Estimated by a model fitted to DFT

surrogate HSE06 predicts that Si on O's site next to Zr on Hf's site in HfO2 (Pca21) has a stabilization energy of the pair in Si_O(+2) + Zr_Hf(0) → Si_O–Zr_Hf(+2) of 0.18 eV.